Approximate values: calculated results with some random noise added.

The transition level below conduction band (+1/-1) that approximate DFT-HSE06 assigns to As on Si's site next to C on Si's site in α-quartz SiO2 (P3221) (remark: the host may rearrange around As_Si–C_Si(-1)) is about 3.72 eV.
The approximate DFT-HSE06 functional places the transition level below conduction band (-1/-2) for an antimony-vacancy complex (Sb_Si–Va_Si) in diamond cubic Si (Fd-3m, #227) at about -0.27 eV.
[approximate DFT-HSE06] The transition level below conduction band (+2/0) for Ge on Si's site next to interstitial Si in diamond cubic Si (Fd-3m) is about 0.5 eV.
For C on Si's site next to interstitial Na in alpha-quartz SiO2 (P3221) (remark: C_Si–Na_i can rearrange into a lower defect), the transition level below conduction band (+1/0) at the approximate DFT-HSE06 level of theory is about 1.57 eV.
Within approximate DFT-HSE06, the transition level below conduction band (+1/0) for the boron–chromium complex (B_Si–Cr_i) in diamond cubic Si comes to 1.6 eV.
Evaluating the transition level below conduction band (-1/-2) for the zirconium–oxygen complex (Zr_Si–O_i) in alpha-quartz SiO2 (P3_221, #154) with approximate DFT-HSE06 gives 3.51 eV.
System: the lithium–magnesium complex (Li_Zn–Mg_Zn) in ZnGaInO4 (P2/m, #10, ordered mixed crystal); functional: approximate DFT-HSE06; transition level below conduction band (0/-1): 2.43 eV.
As for a vacant fluorine site (Va_F) in fluorite CaF2, the transition level below conduction band (0/-1) with approximate DFT-HSE06 comes out at about 0.55 eV.
The approximate DFT-HSE06 value of the transition level below conduction band (0/-2) for La on Al's site next to interstitial O in α-Al2O3 (R-3c) is 4.2 eV.
Property: transition level below conduction band (+1/-3); system: the aluminum–carbon complex (Al_Zr–C_O) in m-ZrO2; approximate DFT-HSE06 value: about 1.7 eV.
The transition level below conduction band (+1/0) for the scandium–hydrogen complex (Sc_Hf–H_i) in polar orthorhombic HfO2 (Pca2_1, #29), according to approximate DFT-HSE06, is 5.47 eV.
What does approximate DFT-HSE06 give for the transition level below conduction band (0/-1) of the phosphorus–tantalum complex (P_Se–Ta_W) in 2H-WSe2? 1.56 eV.
As for a substitutional tungsten impurity at the hafnium site (W_Hf) in ZrHfO4 (Pc, #7, ordered mixed crystal), the transition level below conduction band (+2/+1) with approximate DFT-HSE06 comes out at about 2.4 eV.
